{"formula": "magnesium manganese zirconium oxide Mg2MnZrO6", "sg": "#1", "case": "300 K", "xc": "ML-r2SCAN+U", "heat capacity weighted anharmonic linewidth percent of frequency": 1.43}